Approximate values from a learned model for known or invented materials (not calculations):

[ML-DFT-r2SCAN] Y4MgCuPdO9 (space group P21/c): static dielectric constant = 16.9
[ML-DFT-r2SCAN] rhombohedral SrMg4O5 (space group R-3m, No. 166): static dielectric constant = 15.7
[ML-DFT-HSE06] monoclinic AlVO4 (space group C2/m, No. 12): static dielectric constant = 18.7
[ML-r²SCAN and r²SCAN+rVV10] trigonal Ca3TeS2 (space group P-3m1, No. 164): static dielectric constant = 11.3
[ML-r²SCAN+U and HSE06] rhombohedral PbMn(CO3)2 (space group R-3, No. 148): static dielectric constant = 16.8
[ML-DFT-r2SCAN] rhombohedral NaBO2 (space group R-3c, No. 167): static dielectric constant = 5.85
[ML-DFT-HSE06] trigonal Ra5As4O15 (space group P-3m1, No. 164): static dielectric constant = 15.8
[ML-r²SCAN, with HSE06's ε∞] BaCa4Mn2SeO11 (space group Pnna): static dielectric constant = 17.8
[ML-r²SCAN and r²SCAN+rVV10] monoclinic InBr2Cl (space group C2, No. 5): static dielectric constant = 6.48
[ML-PBE0] monoclinic SrCaSi2F12 (space group P2, No. 3): static dielectric constant = 6.19
[ML-DFT-r2SCAN] laffittite (AgHgAsS3): static dielectric constant = 18.1
[ML-DFT-r2SCAN] tetragonal Ca2SeS (space group I-42d, No. 122): static dielectric constant = 6.6